Calculated results with some random noise added

approximate HSE06 predicts that niobium at a hafnium site paired with yttrium substituting for hafnium in monoclinic HfO2 has a binding energy for Nb_Hf(+1) + Y_Hf(-1) → Nb_Hf–Y_Hf(0) of 0.33 eV.